MnCdCaF6 (P42nm, tetragonal), (100) surface by ML-r2SCAN+U => VBM depth below vacuum 6.68 eV
Zn2SeS (P-4m2, tetragonal) by ML-r²SCAN (remark: without LO-TO splitting) => highest phonon wavenumber at q = 0 (without LO–TO splitting) 293 cm⁻¹
cubic PrHg(100)/tetragonal BaSe3(100) Schottky contact by ML-r2SCAN+rVV10 with HSE06 band edges (remark: this method failed a lab check; 4f levels left out) => Schottky barrier to the conduction band 0.71 eV
cubic RuAl(110) covered by hexagonal Re(10-10), fit 2 by ML-r2SCAN+rVV10 (remark: this method failed a lab check) => W_sep 5.19 J m-2
TmLa7Ca24Si32 (Pmm2, orthorhombic), (110) surface by ML-r²SCAN => CO adsorption energy (r2SCAN) -1.44 eV
AgBS2 (R-3m), at 300 K by ML-r²SCAN => isotopically pure lattice thermal conductivity 1.06 W/(m·K)
CsLiTe (P4/nmm), at 300 K by ML-r2SCAN+rVV10 => isotopically pure lattice thermal conductivity 1.70 W/(m·K)
Dy2Mn12As7 (P-6), As migration by the vacancy mechanism, path: the easiest by ML-r2SCAN on a learned potential's paths => migration energy ΔEm 0.86 eV
IBr (iodine monobromide) (Pnma, orthorhombic) by ML-r²SCAN (remark: without LO-TO splitting) => highest phonon wavenumber at q = 0 (without LO–TO splitting) 184 cm⁻¹
CaF2 (calcium fluoride) (Pnma, orthorhombic), point defect Li(Ca) by ML-HSE06 (remark: further charges may be stable) => E(−1/0) - E_VBM 1.13 eV
Bi2O3 (bismuth oxide) (I213, cubic), (111) surface by ML-r²SCAN => surface energy per unit area 0.33 J m-2
monolayer Sb2Te3 on NiSi2(111) by ML-r2SCAN+rVV10 => work of separation without relaxation 0.59 J m-2
RhTa3Sr4O13 (C2/m, monoclinic) by ML-r²SCAN (remark: without LO-TO splitting) => highest phonon wavenumber at q = 0 (without LO–TO splitting) 898 cm⁻¹
fcc platinum, Ni in dilute solid solution by ML-r²SCAN => impurity solution energy relative to its pure element -0.39 eV
Sc3Se4 (I4/mmm), (101) surface by ML-r²SCAN => electron work function 3.96 eV
Ca4C5 (Pbam, orthorhombic), (201) surface by ML-RPBE => nitrogen adsorption energy calculated with the RPBE functional -0.39 eV
ZrNb4C2 (Cmcm, orthorhombic) by ML-r²SCAN => bare plasma frequency ωpl 3.20 eV
Pd2V3Ti3 (R32, rhombohedral) by ML-r²SCAN => ΔHf -0.27 eV per atom
Si36H30Se4 (P-1, triclinic) by ML-HSE06 => estimated VBM–CBM gap 2.12 eV
interface between RhSn2 and ZnTe(110) by ML-r2SCAN with HSE06 band edges (remark: this method failed a lab check) => Schottky barrier to the conduction band 1.23 eV
Mg8Te7S (F-43m), Mg migration by the vacancy mechanism, charge: 2, path: the easiest by ML-HSE06 on a learned potential's paths => migration energy ΔEm 0.74 eV
ReTa5K6OCl2F32 (P1, triclinic) by ML-HSE06 => estimated VBM–CBM gap 2.93 eV
a-Al0.57Si0.43OxNy (N/(N+O) = 0.14) by an ML model of a learned potential => dens. 2.70 g cm⁻³
TiSn4O10 (P-1), (010) surface, from the bulk band edges by ML-r²SCAN => VBM depth below vacuum 8.02 eV